TaAu3 (space group I4/mmm)
functional: ML-r²SCAN+rVV10
bulk modulus B: 203 GPa